# Surrogate-model predictions (not first-principles results)

| formula | symmetry | system | theory | remark | result |
|---|---|---|---|---|---|
| P6/mmm YCu5(10-10) on P42/mnm SnO2(100) | - | - | ML-r2SCAN+rVV10 with HSE06 band edges | this method failed a lab check | ΦBn -0.60 eV |
| Sc2Si2O7 | P-1 | - | ML-hybrid DFT (HSE06) | - | clamped-ion dielectric permittivity ε(∞) 3.32 |
| trigonal Ta2C(10-10)/trigonal MgO2H2(0001) interface | - | - | ML-r2SCAN+rVV10 with HSE06 band edges | this method failed a lab check | ΦBn 1.16 eV |
| PuCs2I2Br4 | I4/mmm | - | ML-r2SCAN+rVV10 | - | electron band mass 13.7 m₀ |
| PtSn on a β-Ga2O3(-201) substrate | - | - | ML-r2SCAN with HSE06 band edges | this method failed a lab check | ΦBn 0.76 eV |
| BiRhY | Pnma | - | ML-r2SCAN+rVV10 | - | ΔEf -0.81 eV atom⁻¹ |
| Ba3B2O6 | R-3c | B and Ba on each other's sites, charge: 0 | ML-DFT (r2SCAN) | - | antisite pair formation energy (nearby sites) 5.11 eV |
| Lu3Ti4SeN6 | P63/mmc | neutral Se vacancy, Se-rich | ML-DFT (r2SCAN) | - | formation enthalpy 3.13 eV |
| W2Cu4Rb2Se11 | Pm | (0 0 1) surface | ML-r2SCAN+rVV10 | - | E_vac − E_VBM 4.30 eV |
| Sn9Sr2BaS12 | P21/m | - | ML-r2SCAN+rVV10 | - | ΔEf -1.01 eV atom⁻¹ |
| Y on an InAlP2(001) substrate | - | - | ML-DFT (r2SCAN) | - | interfacial energy γ -3.17 J m-2 |
| Zn2Ir5Nb | I4/mmm | - | ML-DFT (r2SCAN) | - | compression modulus 278 GPa |
| La5O2NS4 | C2/m | S and N on each other's sites, charge: 0 | ML-DFT (r2SCAN) | - | antisite pair formation energy (nearby sites) 1.68 eV |
| monolayer GeSe on Re(0001) | - | - | ML-r2SCAN+rVV10 | - | unrelaxed work of separation W_sep 2.69 J m-2 |
| VP on AlP(001) | - | - | ML-r2SCAN with HSE06 band edges | this method failed a lab check | ΦBn 0.76 eV |
| Bi2SnCs5P | Pnma | - | ML-HSE06 with spin-orbit coupling | - | estimated Eg 0.83 eV |
| Au(001) on top of TiAl-terminated Ti3AlN(111) | - | - | ML-r2SCAN+rVV10 | this method failed a lab check | ideal work of separation (W_sep) 4.17 J m-2 |
| NH4GaF4 | P42/mbc | (1 0 0) surface, from the bulk band edges | ML-r2SCAN+rVV10 | - | E_vac − E_VBM 9.65 eV |
| TaNa3O4 | C2/c | - | ML-DFT (r2SCAN) | - | static k value 10.0 |
| amorphous Hf0.45Zr0.38Si0.17O2 | - | - | ML-r2SCAN with HSE06's shift | a learned potential made the glass; this method failed a lab check | estimated E_Tauc 5.36 eV |
| LaCoSb | Pnma | - | ML-DFT (r2SCAN) | - | G-modulus 40.2 GPa |
| LiHfGe | P4/nmm | (110) surface | ML-DFT (r2SCAN) | - | vacuum work function 3.26 eV |
| Co5FeTa2B2 | P4/mbm | - | ML-DFT (r2SCAN) | - | ωp 2.65 eV |
| Rb2ThTe3 | C2/m | - | ML-r2SCAN+D4 | - | compression modulus 22.7 GPa |